Approximate values: calculated results with some random noise added.

Within approximate LDA (VASP), the E_seg per defect for the second structural variant of the Σ9(114) boundary in cobalt with one carbon atom in interstice 1 and another in interstice 3 comes to about -0.28 eV.
Q: What is the approximate DFT (r2SCAN) E_seg per defect for the Σ11(332) tungsten grain boundary co-doped with boron and oxygen at interstitial positions 2 and 3 respectively and with silicon substituting on its largest-volume host site? A: about -2.22 eV.
Based on approximate r2SCAN (Ansatz, relaxing), the E_seg per defect for the Σ3(111) grain boundary of copper with solute S in interstice 3 is estimated at about 0.24 eV.
Note that the approximate DFT (r2SCAN) E_seg per defect for a Σ9(221) grain boundary in Cu with S for its roomy atom, in a 2-fold cell is -0.49 eV.
In the case of a Σ5(210) Cu grain boundary with C at interstitial site 2 and S at the loose substitutional site, the E_seg per defect from approximate r2SCAN (Ansatz, on a learned potential's structure, mesh ang: 32) is -0.7 eV.
For a system consisting of a Σ11(113) grain boundary in Ir with S for its roomy atom, in a 3-fold cell, the approximate DFT (r2SCAN) E_seg per defect is about -0.7 eV.
With exchange and correlation described by approximate r2SCAN (Ansatz, relaxing), the E_seg per defect for a Σ11(113) grain boundary in Cu with C in hole 1, in a 2-fold cell is -0.91 eV.
Note that the approximate DFT (r2SCAN) E_seg per defect for a Ru (10-12) grain boundary with C at interstitial site 3 and substitutional B at the loose site in a 2-fold supercell is about -0.81 eV.
Q: What is the approximate DFT (r2SCAN) E_seg per defect for a Σ13(320) rhodium grain boundary with Si substituted at the spacious site, P substituted at the compressed site and one S atom in interstitial void 1? A: about -1.31 eV.
According to approximate DFT (r2SCAN), the E_seg per defect for a Σ5(100) twist grain boundary in Co with F at interstitial site 3, substitutional C at the open site and substitutional B at the compressed site equals -0.8 eV.
Approximate r2SCAN (Ansatz, relaxing) E_seg per defect for a Σ = 19 (331) grain boundary in Cu with Si inserted into cavity 1: -0.4 eV.
The table lists the approximate r2SCAN (Ansatz, mesh ang: 45) E_seg per defect for a Σ9(114) grain boundary in Co, second form, with C in hole 1 and C in hole 3 as about -0.6 eV.
With the approximate r2SCAN (Ansatz, on a learned potential's structure, coarse mesh) functional, the E_seg per defect for a Σ13(510) boundary in copper with carbon occupying interstice 1, the host atom at the loose site replaced by oxygen and the one at the tight site removed works out to about -1.4 eV.
Approximate DFT (r2SCAN) puts the E_seg per defect for the Ru (10-11) grain boundary with C at interstitial site 3 at -0.79 eV.
Evaluating the E_seg per defect for the W Σ5(310) GB with O inserted into cavity 1 with approximate r2SCAN (Ansatz, on a learned potential's structure, mesh ang: 24) gives -3.33 eV.
Approximate HSE06 (Ansatz, on a learned potential's structure, mesh ang: 24) | a Σ7(123) grain boundary in Rh with O in hole 2 | E_seg per defect | about -0.6 eV
